Surrogate-model predictions

crystal, space group, case, method, remark, result
4H-SiC, P63mc, Ti on Si's site next to Ti on Si's site, ML-HSE06, shallow levels aren't counted, transition level above valence band (0/-1) 2.85 eV
baddeleyite-type hafnia, -, (Ag_Hf + Nb_Hf) complex, ML-predicted HSE06, shallow levels aren't counted, transition level above valence band (+1/0) 0.69 eV
monoclinic zirconium dioxide, No. 14, (In_Zr + W_Zr) complex, ML-HSE06, -, binding energy (positive if they attract) (Fermi level at mid-gap) 0.6 eV
α-gallium(III) nitride, -, (Mn_Ga + O_i) complex, ML-predicted HSE06, -, binding energy (positive if they attract) (Mn_Ga(0) + O_i(0) → Mn_Ga–O_i(0)) 0.94 eV